Machine-learning estimates, not calculations

Within estimated r²SCAN+rVV10, the YIr2 (111)/PtSi (100) interface is found to have an ideal work of separation (W_sep) of 3.72 J/m^2. Within estimated r²SCAN+rVV10, Fd-3m SrPd2(100) on Im-3m W(100) is found to have an ideal work of separation (W_sep) of 3.61 J/m^2. Within estimated r²SCAN+rVV10, the Ir2Si (001)/SnO2 (100) interface (remark: this method failed a lab check: work of separation) is found to have an ideal work of separation (W_sep) of 1.84 J/m^2. Im-3m W(111) on P6322 BaAl2O4(0001) was studied in estimated r²SCAN+rVV10 (remark: this method failed a lab check: work of separation), where its ideal work of separation (W_sep) equals 1.93 J/m^2. the ZrGe (010)/Cu3Ge (001) interface was studied in estimated r²SCAN+rVV10, where its ideal work of separation (W_sep) equals 2.41 J/m^2. Within estimated r²SCAN+rVV10, the NbP (103)/Mo5Ge3 (100) interface is found to have an ideal work of separation (W_sep) of 2.22 J/m^2. Within estimated r²SCAN+rVV10, the cubic CdSe (110)/BaMg2Sb2 (0001) interface is found to have an ideal work of separation (W_sep) of 0.7 J/m^2. the VIr3 (111)/K2SiF6 (111) interface was studied in estimated r²SCAN+rVV10 (remark: this method failed a lab check: work of separation), where its ideal work of separation (W_sep) equals 0.39 J/m^2.